formula	symmetry	functional	result
Rb4PtAu3	Im-3m	ML-DFT-r2SCAN	cohesion energy 2.57 eV atom⁻¹
chalcopyrite-ordered GaSb0.5As0.5	-	ML-DFT-r2SCAN	reflectance R (hν < Eg) 0.327
Sn3O2(SeO3)	Cmc21	ML-r2SCAN+rVV10 and r2SCAN	elastic stiffness constant C13 43 GPa
YNiAl	Pnma	ML-DFT-r2SCAN	electronic DOS g(EF) 0.503 per eV per atom